Surrogate-model predictions for real and hypothetical materials (not first-principles results)

When tetragonal Ce8Sn (#139) is calculated with ML-r²SCAN, the maximum ρλ over the transport axes is 19.2 ×10⁻¹⁶ Ω m². When tetragonal Ga11Hf4Zn (#99) is calculated with ML-r²SCAN, the maximum ρλ over the transport axes is 40.0 ×10⁻¹⁶ Ω m². When Sc3In28SnGe21Ru7 (Pm) is calculated with ML-r²SCAN, the maximum ρλ over the transport axes is 99 ×10⁻¹⁶ Ω m². We ran ML-r²SCAN on orthorhombic AlSc2Zr (#51) and found that its maximum ρλ over the transport axes is 31.7 ×10⁻¹⁶ Ω m². We ran ML-r²SCAN on Sc2Au2Pd (P4/mbm) and found that its maximum ρλ over the transport axes is 18.8 ×10⁻¹⁶ Ω m². We ran ML-r2SCAN+rVV10 on tetragonal BaHo4Pd2SbSnTh2 (#129) and found that its maximum ρλ over the transport axes is 76 ×10⁻¹⁶ Ω m². When orthorhombic AlMn5 (#65) is calculated with ML-r²SCAN, the maximum ρλ over the transport axes is 20.6 ×10⁻¹⁶ Ω m². We ran ML-r²SCAN on orthorhombic Hf2IrPd (#65) and found that its maximum ρλ over the transport axes is 16.8 ×10⁻¹⁶ Ω m². When monoclinic Al2GaIr8 (#12) is calculated with ML-r²SCAN, the maximum ρλ over the transport axes is 24.1 ×10⁻¹⁶ Ω m². We ran ML-r²SCAN on hexagonal AlN2Zr3 (#194) and found that its maximum ρλ over the transport axes is 28.0 ×10⁻¹⁶ Ω m². We ran ML-r²SCAN on hexagonal Co14Ge5O12Sn3 (#194) and found that its maximum ρλ over the transport axes is 198 ×10⁻¹⁶ Ω m². When Sr2Rh4Ge3 (Cmce) is calculated with ML-r²SCAN, the maximum ρλ over the transport axes is 37.9 ×10⁻¹⁶ Ω m². We ran ML-r²SCAN on BaSiMnAs2 (I-4m2) and found that its maximum ρλ over the transport axes is 146 ×10⁻¹⁶ Ω m². We ran ML-r²SCAN on CaTiPdAu9 (P4/mmm) and found that its maximum ρλ over the transport axes is 21.2 ×10⁻¹⁶ Ω m². We ran ML-r²SCAN on Al3Cu5Sn12PdPt8 (P4/mmm) and found that its maximum ρλ over the transport axes is 24.2 ×10⁻¹⁶ Ω m². We ran ML-r²SCAN on monoclinic Ba3Cu3Pt (#12) and found that its maximum ρλ over the transport axes is 42.4 ×10⁻¹⁶ Ω m². When trigonal Ca2P7Pd12 (#147) is calculated with ML-r²SCAN, the maximum ρλ over the transport axes is 28.3 ×10⁻¹⁶ Ω m². When tetragonal Ga5Mg14Zn5 (#109) is calculated with ML-r²SCAN, the maximum ρλ over the transport axes is 24.6 ×10⁻¹⁶ Ω m². When hexagonal Ag7Zn2 (#189) is calculated with ML-r²SCAN, the maximum ρλ over the transport axes is 11.4 ×10⁻¹⁶ Ω m². When monoclinic In2NiSr8 (#12) is calculated with ML-r²SCAN, the maximum ρλ over the transport axes is 63 ×10⁻¹⁶ Ω m². When Fe2NbMn2 (Cmcm) is calculated with ML-r²SCAN, the maximum ρλ over the transport axes is 26.1 ×10⁻¹⁶ Ω m². We ran ML-r²SCAN on orthorhombic As2Au5Y (#71) and found that its maximum ρλ over the transport axes is 25.4 ×10⁻¹⁶ Ω m². When orthorhombic BaPdSi3Y (#69) is calculated with ML-r²SCAN, the maximum ρλ over the transport axes is 94 ×10⁻¹⁶ Ω m². When monoclinic GaSb3Sr3 (#12) is calculated with ML-r²SCAN, the maximum ρλ over the transport axes is 654 ×10⁻¹⁶ Ω m².